Estimates from a network trained on simulations (not first-principles results).

[ML-r²SCAN+rVV10 with HSE06 band edges] trigonal SrMg2Bi2(0001)/cubic indium phosphide (100) heterojunction: conduction band discontinuity ΔE_c (positive if higher in SrMg2Bi2) = 0.15 eV
[ML-r²SCAN+rVV10 with HSE06 band edges] hexagonal silicon nitride (10-10)/cubic calcium sulfide (100) heterojunction: conduction band discontinuity ΔE_c (positive if higher in Si3N4) = 2.16 eV
[ML-r²SCAN+rVV10 with HSE06 band edges] F-43m NbRuSb(110) on Fd-3m Ge(110): conduction band discontinuity ΔE_c (positive if higher in NbRuSb) = -0.22 eV
[ML-r²SCAN+rVV10 with HSE06 band edges] orthorhombic barium titanate (010)/orthorhombic BiGaO3(001) heterojunction: conduction band discontinuity ΔE_c (positive if higher in BaTiO3) = -0.18 eV
[ML-r²SCAN+rVV10 with HSE06 band edges] orthorhombic sodium tetrafluoroaluminate (010)/rhombohedral alumina(01-12) heterojunction: conduction band discontinuity ΔE_c (positive if higher in NaAlF4) = -1.98 eV
[ML-r²SCAN+rVV10 with HSE06 band edges] monoclinic Ga4GeO8(001)/cubic germanium(100) heterojunction: conduction band discontinuity ΔE_c (positive if higher in Ga4GeO8) = -0.13 eV
[ML-r²SCAN+rVV10 with HSE06 band edges] tetragonal CuPN2(101)/monoclinic indium niobate (010) heterojunction: conduction band discontinuity ΔE_c (positive if higher in CuPN2) = 0.48 eV
[ML-r²SCAN+rVV10 with HSE06 band edges] orthorhombic CaNb2O4(010)/tetragonal magnesium fluoride (110) heterojunction: conduction band discontinuity ΔE_c (positive if higher in CaNb2O4) = 0.55 eV
[ML-r²SCAN+rVV10 with HSE06 band edges] cubic barium sulfide (100)/hexagonal indium arsenide (0001) heterojunction: conduction band discontinuity ΔE_c (positive if higher in BaS) = 1.26 eV
[ML-r²SCAN+rVV10 with HSE06 band edges] rhombohedral chromium(III) chloride (0001)/tetragonal copper indium sulfide (101) heterojunction, lattice match 2: conduction band discontinuity ΔE_c (positive if higher in CrCl3) = 0.53 eV
[ML-r²SCAN+rVV10 with HSE06 band edges] orthorhombic calcium sulfate (010)/cubic calcium titanate (100) heterojunction: conduction band discontinuity ΔE_c (positive if higher in CaSO4) = 3.40 eV
[ML-r²SCAN+rVV10 with HSE06 band edges] tetragonal zinc indium selenide (100)/cubic Cu3VS4(110) heterojunction: conduction band discontinuity ΔE_c (positive if higher in ZnIn2Se4) = -1.21 eV
[ML-r²SCAN+rVV10 with HSE06 band edges] cubic zinc telluride (100)/tetragonal silver aluminum sulfide (101) heterojunction: conduction band discontinuity ΔE_c (positive if higher in ZnTe) = 0.01 eV
[ML-r²SCAN+rVV10 with HSE06 band edges] tetragonal potassium tetrafluoroaluminate (001)/silica(001) (I-42d) heterojunction, lattice match 2: conduction band discontinuity ΔE_c (positive if higher in KAlF4) = 3.43 eV
[ML-r²SCAN+rVV10 with HSE06 band edges] R-3m Bi2Se3(0001) on Fm-3m PbSe(100): conduction band discontinuity ΔE_c (positive if higher in Bi2Se3) = -1.19 eV
[ML-r²SCAN+rVV10 with HSE06 band edges] trigonal CaCd2As2(10-11)/orthorhombic La3TaO7(001) heterojunction: conduction band discontinuity ΔE_c (positive if higher in CaCd2As2) = -0.91 eV
[ML-r²SCAN+rVV10 with HSE06 band edges] Pm-3m CsHgF3(110) on Pnma SrCO3(001): conduction band discontinuity ΔE_c (positive if higher in CsHgF3) = -4.58 eV
[ML-r²SCAN+rVV10 with HSE06 band edges] Pnma SrZnO2(001) on F-43m BP(111)A, fit 2: conduction band discontinuity ΔE_c (positive if higher in SrZnO2) = -0.93 eV
[ML-r²SCAN+rVV10 with HSE06 band edges] P2/c NiWO4(010) on R-3c IrF3(10-11): conduction band discontinuity ΔE_c (positive if higher in NiWO4) = -0.66 eV
[ML-r²SCAN+rVV10 with HSE06 band edges] hexagonal Al5C3N(0001)/orthorhombic barium titanate (100) heterojunction: conduction band discontinuity ΔE_c (positive if higher in Al5C3N) = 1.26 eV
[ML-r²SCAN+rVV10 with HSE06 band edges] 4H silicon carbide (0001)A/titanium dioxide (101) (P42/mnm) heterojunction: conduction band discontinuity ΔE_c (positive if higher in SiC) = 1.12 eV
[ML-r²SCAN+rVV10 with HSE06 band edges] P63/mmc LaSeF(0001) on P3221 GeO2(10-10): conduction band discontinuity ΔE_c (positive if higher in LaSeF) = 0.11 eV
[ML-r²SCAN+rVV10 with HSE06 band edges] rhombohedral calcium carbonate (0001)/monoclinic lanthanum oxyorthosilicate (100) heterojunction: conduction band discontinuity ΔE_c (positive if higher in CaCO3) = 0.62 eV
[ML-r²SCAN+rVV10 with HSE06 band edges] cubic sodium fluoride (100)/orthorhombic barium titanate (010) heterojunction: conduction band discontinuity ΔE_c (positive if higher in NaF) = 2.63 eV
[ML-r²SCAN+rVV10 with HSE06 band edges] cubic copper(I) iodide (110)/tetragonal copper gallium diselenide (101) heterojunction, lattice match 2: conduction band discontinuity ΔE_c (positive if higher in CuI) = 1.27 eV
[ML-r²SCAN+rVV10 with HSE06 band edges] orthorhombic Ca3SiO(001)/cubic barium stannate (110) heterojunction: conduction band discontinuity ΔE_c (positive if higher in Ca3SiO) = 1.52 eV
[ML-r²SCAN+rVV10 with HSE06 band edges] trigonal SrMg2As2(0001)/monoclinic magnesium metavanadate (001) heterojunction: conduction band discontinuity ΔE_c (positive if higher in SrMg2As2) = 0.96 eV
[ML-r²SCAN+rVV10 with HSE06 band edges] P-3m1 ZrSe2(0001) on P-4m2 CdZnTe2(100) [zincblende (110)]: conduction band discontinuity ΔE_c (positive if higher in ZrSe2) = -1.15 eV
[ML-r²SCAN+rVV10 with HSE06 band edges] hexagonal silver aluminate (10-10)/tetragonal copper gallium diselenide (101) heterojunction: conduction band discontinuity ΔE_c (positive if higher in AgAlO2) = -0.10 eV
[ML-r²SCAN+rVV10 with HSE06 band edges] cubic ZrCoBi(110)/cubic titanium nickel tin (110) heterojunction: conduction band discontinuity ΔE_c (positive if higher in ZrCoBi) = 0.40 eV
[ML-r²SCAN+rVV10 with HSE06 band edges] cubic strontium sulfide (100)/trigonal CaCd2Sb2(0001) heterojunction: conduction band discontinuity ΔE_c (positive if higher in SrS) = 0.53 eV
[ML-r²SCAN+rVV10 with HSE06 band edges] hexagonal cadmium sulfide (10-10)/cubic lanthanum zirconate (110) heterojunction: conduction band discontinuity ΔE_c (positive if higher in CdS) = -2.21 eV